A fitted model's guesses for possibly hypothetical materials (not first-principles results)

With ML-r²SCAN, we obtain for a single Cu ↔ Pd site swap in Sc2PdCu (space group Fm-3m) (charge: 0) an E_f (close antisite pair) of 0.06 eV.